Predictions of a model fitted to DFT for real and hypothetical materials:

the InGaP (87.5% In)/InAlAs (43.75% In) heterojunction, coherently strained to (110)-oriented AlP was studied in ML-HSE06 + SOC (remark: this method failed a lab check), where its E_c(second layer) - E_c(first layer) equals 0.1 eV.